Machine-learning estimates, not calculations

compound	space group	system	method	migration barrier [eV]
fluorite-type NiSi2	Fm-3m	Y–vacancy pair moving on the Si sublattice	ML-r2SCAN	2.11
anatase TiO2	I4_1/amd	Sb–vacancy pair moving on the Ti sublattice, -3 charge state	ML-HSE06	2.66
monoclinic HfO2	P2_1/c	N_i diffusion, +1 charge state	ML-HSE06	2.61
zincblende BN	F-43m	Pt_i diffusion, neutral	ML-estimated r2SCAN	1.5
ZnTe	-	Fe_i diffusion, +2 charge state	surrogate HSE06	0.69
Si	-	Zn_i diffusion, +1 charge state	estimated HSE06	0.47
zircon-type ZrSiO4	I4_1/amd	Ta_i diffusion, +5 charge state	estimated r2SCAN	1.13
ZrO2	P42/nmc	Zn migration by the interstitial mechanism, tetragonal, charge 0	ML-r2SCAN	1.44
GaAs	-	Hf_i diffusion, +2 charge state	ML-r2SCAN	1.74
GaN	P63mc	Li migration by the vacancy mechanism, wurtzite, on Ga's site, paired with a vacancy of Ga, charge -5	ML-estimated r2SCAN	1.88
garnet Y3Al5O12	Ia-3d	Sb_i diffusion, +5 charge state	ML-predicted HSE06	2.11
3C-SiC	F-43m	Bi_i diffusion, +1 charge state	ML-predicted r2SCAN	2.46
GaP	F-43m	Ni migration by the interstitial mechanism, zinc-blende, charge +1	ML-predicted r2SCAN	0.38
Ir	-	B_i diffusion	ML-predicted r2SCAN	1.5
Ge	Fd-3m	Li migration by the vacancy mechanism, diamond-cubic, on Ge's site, paired with a vacancy of Ge, charge +1	ML-r2SCAN	1.03
Sc2O3	Ia-3	Ag migration by the vacancy mechanism, bixbyite, on Sc's site, paired with a vacancy of Sc, charge -5	estimated r2SCAN	2.26